# A fitted model's guesses for real and hypothetical materials

Within ML-DFT (r2SCAN), Ti6GaGe5Sb4Te2 (Pmm2) is found to have a shear modulus of 64 GPa.
Cs4Pa3Si4O17 (C2/m) was studied in ML-DFT (r2SCAN), where its estimated band gap equals 0.00 eV.
Within ML-DFT (r2SCAN), SrLaAl6Zn7Cu7 (R3m) is found to have an estimated band gap of 0.00 eV.
CaBi2O4 (C2/m) was studied in ML-r2SCAN+U (remark: without LO-TO splitting), where its highest zone-center phonon equals 572 cm⁻¹.
The (21-30) surface of Ta5Ge (P-6) was studied in ML-DFT (r2SCAN), where its work function equals 3.94 eV.
BaCaSn4O10 (C2/c) was studied in ML-hybrid DFT (HSE06), where its estimated band gap equals 3.70 eV.
Within ML-r2SCAN+rVV10 with HSE06 band edges, Pn-3m SiC2N4(100) on P63/mmc MoTe2(0001) is found to have a valence offset (film less substrate) of -2.07 eV.
Within an ML model of a dielectric-dependent hybrid with spin–orbit coupling, the β-Al0.75In0.25GaO3/β-Al0.75Ga1.25O3 heterojunction, strained to β-Al0.75In0.5Ga0.75O3 (010) (remark: this method failed a lab check) is found to have an electron barrier from the first layer into the second of 0.20 eV.